formula & space group & functional & result \\
\hline
Cd1 Cl10 Mn4 & Pna2$_{1}$, #33 & ML-r²SCAN+U+rVV10 & energy of the next same-spin conduction band above the lowest conduction band 0.18 eV \\
Bi1 La1 Si2 & P$\bar{3}$1m, #162 & ML-r²SCAN+rVV10 & interband part of Im ε(ω) at a photon energy of 0.75 eV 33.9 \\
Al2 Mo2 Pd9 Ru1 Ta4 & Pmm2, #25 & ML-r2SCAN & DOS(E$_{F}$) 0.548 per eV per atom \\
Al8 Mg3 Sr1 & P3m1, #156 & ML-r2SCAN & ⟨ε$_{2}$^inter⟩ (800–2500 nm) 83.6 \\